Learned estimates of DFT results for real and hypothetical materials:

compound & symmetry & system & functional & remark & result \\
\hline
CuAu$_{2}$ (0001) & P$\bar{3}$m1, no. 164 & - & an ML model of the study of adsorption in HSE06 (starting from r²SCAN's structures) & - & adsorption energy of H by HSE06 0.31 eV \\
TiIrGe (101) & Ima2, no. 46 & - & ML-GGA-PBEsol & - & surface energy 1.76 J/m² \\
C$_{7}$H$_{8}$MnN$_{4}$O$_{3}$ (011) & P$\bar{1}$, no. 2 & from the bulk band edges & ML-HSE & - & ionization energy 5.73 eV \\
Ta$_{5}$Zn$_{6}$Rh (103) & Immm, no. 71 & - & ML-r²SCAN & - & work function 4.34 eV \\
Ta$_{3}$H$_{10}$C$_{3}$N$_{2}$O$_{6}$ & Aea2, no. 41 & - & ML-r²SCAN+rVV10 & - & hole mass 3.9 m_e \\
Ca2Y2Te3Au2Se3 & P-1 & - & ML-r²SCAN+rVV10 & without LO-TO splitting & highest zone-center phonon 207 cm⁻¹ \\
La$_{3}$AuGa (310) & Pm$\bar{3}$m, no. 221 & - & ML-r²SCAN & - & surface energy 0.81 J/m² \\
CdSe/Cd0.875Mg0.125Se0.1875Te0.8125 on CdTe(110) & - & - & ML-HSE06 + SOC & this method failed a lab check & hole barrier from the first layer into the second -0.34 eV \\
a-SiO$_{2}$–Bi$_{2}$O$_{3}$ (91.3 mol% SiO$_{2}$, 8.7 mol% Bi$_{2}$O$_{3}$) & - & - & ML-r²SCAN+rVV10 & a learned potential made the glass & Young's modulus 58 GPa \\
AgPt4Sn6 & I-42m & - & ML-r²SCAN & - & formation energy -0.35 eV per atom \\
YPd$_{8}$In$_{2}$ & C2/m, no. 12 & - & ML-r²SCAN & - & phonon-limited resistivity at 300 K 11.8 μΩ cm \\
Ca$_{2}$Ge(001) with a La$_{2}$O$_{2}$Se(01$\bar{1}$1) overlayer & - & - & ML-r²SCAN+rVV10 with HSE06 band edges & - & valence offset (film less substrate) -2.60 eV \\
crystalline Ti$_{3}$Tl deposited on amorphous ZrO$_{2}$ & - & - & ML-r²SCAN & a learned potential made the glass & unrelaxed work of separation 3.78 J/m² \\
Cu$_{3}$Ge$_{2}$Sb$_{5}$ & R$\bar{3}$m, no. 166 & - & ML-r²SCAN+rVV10 & - & formation energy 0.13 eV per atom \\
FeAsO$_{3}$ & R$\bar{3}$, no. 148 & - & ML-r²SCAN+U & - & shear modulus 21.4 GPa \\
CaF$_{2}$(111) with a Pd$_{3}$B(010) overlayer & - & - & ML-r²SCAN+rVV10 with HSE06 band edges & this method failed a lab check & electron barrier 3.61 eV \\
C10H17BN4O5 & P-1 & - & ML-HSE & - & predicted band gap 4.52 eV \\
ScAlN$_{2}$(100) [wurtzite (11-20)] with a trigonal Pr$_{2}$O$_{3}$(0001) overlayer & - & - & ML-r²SCAN+rVV10 with HSE06 band edges & 4f levels left out & valence offset (film less substrate) -1.53 eV \\
GeFe$_{3}$In$_{3}$SnO$_{12}$ & P6$_{3}$mc, no. 186 & - & ML-HSE & - & formation energy -1.63 eV per atom \\
BaZnP & C2/m, no. 12 & 300 K & ML-r²SCAN & - & isotopically pure lattice thermal conductivity 2.76 W/(m K) \\
a-As$_{32}$Sb$_{31}$Te$_{25}$Se$_{12}$ (at.%) & - & - & ML-r²SCAN+rVV10 & a learned potential made the glass & Young's modulus 23.7 GPa \\
CsRbMgF$_{4}$ & I4mm, no. 107 & - & an ML model of an optimally tuned hybrid with spin-orbit coupling & - & predicted band gap 10.86 eV \\
junction between ZnCdS (Zn content 50%) and Al$_{0.5}$Ga$_{0.5}$As$_{0.75}$P$_{0.25}$ on a (110) Ge substrate & - & - & ML-HSE06 + SOC & this method failed a lab check & electron barrier from the first layer into the second 0.66 eV \\
amorphous Si$_{0.8}$Tm$_{0.2}$O$_{1.9}$ deposited on 4H-SiC & - & - & ML-r²SCAN with hybrid band edges & a learned potential made the glass; this method failed a lab check; 4f levels left out & electron barrier 2.33 eV \\
single-layer TiS$_{3}$ on a ZrTe$_{2}$ electrode & - & - & ML-r²SCAN+rVV10 & - & unrelaxed work of separation 0.28 J/m² \\
La$_{31}$Pb & Pm$\bar{3}$m, no. 221 & - & ML-r²SCAN & - & formation energy -0.03 eV per atom \\
crystalline Nb$_{3}$Pt deposited on amorphous ZrO$_{2}$ & - & - & ML-r²SCAN & a learned potential made the glass & unrelaxed work of separation 3.56 J/m² \\
TaInSi & Cmcm & (010) surface & ML-r²SCAN & - & surface energy 0.73 J/m² \\
Nb$_{49}$Zr$_{39}$B$_{12}$ amorphous alloy (at.%) & - & - & ML-r²SCAN & a learned potential made the glass & density 7.21 g/cm³ \\
bilayer PdS2 & - & - & ML-r²SCAN+rVV10 & this method failed a lab check & work of separation 0.400 J/m² \\
SrCaS2 & P4/mmm & - & ML-r²SCAN+rVV10 & - & electron effective mass 0.42 electron masses \\
PtP$_{2}$O$_{6}$ & Pmna, no. 53 & - & ML-HSE & - & electronic permittivity 2.84 \\